ML estimates.

Formula  Symmetry  System  Functional  Remark  Result
AgInZrS2O2  P4122  -  ML-r²SCAN+rVV10  -  energy of formation -1.75 eV per atom
P2N3Cl2O5F3  P-1  -  ML-r²SCAN+rVV10  -  mean electron mass 12.3 electron masses
ScNi2B  Pnma  (100) surface  ML-DFT-PBEsol  -  surface energy 2.30 J/m²
cubic K2Pt(111)/monoclinic ScAl3N4(010) [wurtzite (11-20)]  -  -  ML-r²SCAN+rVV10 with HSE06 band edges  -  valence offset (film less substrate) 1.29 eV
AgZn3AlS5 (silver zinc aluminum sulfide)  P63mc  neutral vacancy on the S sublattice, S-rich  ML-DFT-r2SCAN  -  defect formation energy 2.44 eV
MoRh3/O-terminated diamond(111)  -  -  ML-DFT-r2SCAN  -  interface energy -1.67 J/m²
Co5As (cobalt arsenide)  P4/mmm  -  ML-DFT-r2SCAN  -  energy of formation 0.06 eV per atom
Tm-Cu-Ir compound TmCuIr  Imma  -  ML-DFT-r2SCAN  -  shear modulus 62 GPa
BaAg6Sb (barium silver antimonide)  Pmm2  -  ML-DFT-r2SCAN  -  energy of formation -0.19 eV per atom
V2SnTe2O12  Pm  interstitial H  ML-r²SCAN with HSE06 band edges  further charges may be stable  transition level above valence band (+1/0) 1.92 eV
Fe4HfAlSi4 (iron hafnium aluminum silicide)  R3m  (10-17) facet  ML-DFT-PBEsol  -  surface energy 2.30 J/m²
Bi-II  -  Ga in dilute solid solution  ML-r²SCAN+rVV10  -  heat of solution from its element 0.42 eV